Rough figures, taken from calculations and perturbed at random.

The approximate r2SCAN site energy w.r.t. the main interface site (substitutional, bulk-like Si) for S in place of Ge or Si at the interface of Si0.75Ge0.25 on Si(110) (1.19×10¹⁴ per cm²) (remark: the alloy is an ordered stand-in) is about 0.10 eV.
Approximate r2SCAN+rVV10 with HSE06 band edges electron barrier from InP into HfO2 for a P4_2/nmc HfO2(100)/F-43m InP(110) stack: 2.55 eV.
For Sn replacing Ga or In at the interface of In0.25Ga0.75As grown on GaAs(001) (0.78×10¹⁴ per cm²), the impurity segregation energy (interface minus bulk In0.25Ga0.75As) at the approximate r2SCAN level of theory is about 0.1 eV.
The predicted ΔE_seg (bulk Ge → interface) for the GaAs/Ge(001) heterojunction with Be replacing an interfacial Ge atom (1.55×10¹⁴ per cm²), using approximate r2SCAN, is about -0.54 eV.
Approximate HSE06 (+2/+1) charge transition level above the VBM for the Bi–vacancy pair (Bi_{Si}–Vac_{Si}) in diamond cubic elemental silicon (Fd-3m) (remark: at or just beyond a band edge in HSE06): -0.34 eV.
[approximate HSE06] The (-1/-3) charge transition level below the CBM for P on Si's site in beta-Si3N4 (P63/m) (remark: some electrons of P_Si(-3) may be the host's own) is 1.2 eV.
Next is a Be atom occupying an Al lattice site paired with an Y atom occupying an Al lattice site (Be_{Al}–Y_{Al}) in wurtzite aluminium nitride (P6_3mc), where approximate HSE06 puts the E_bind (positive = bound) for neutral defects at 0.24 eV.
This section concerns interstitial Zr diffusion in 4H-carborundum (net charge +4), whose E_mig within the (0 0 1) plane in approximate HSE06 is about 1.6 eV.
Approximate r2SCAN with HSE06 band edges puts the hole barrier height for TaGe2 on InGaP2(001) (remark: this method failed a lab check: a barrier's change between two contacts on one III–V crystal; this method failed a lab check: a barrier's change between two nitrides or other such compounds on Si or Ge) at about 0.64 eV.
The predicted ΔE_seg (bulk Si → interface) for Ge on (001) Si with C substitution for either Ge or Si at the interface (1.69×10¹⁴ per cm²), using approximate HSE06, is -0.05 eV.
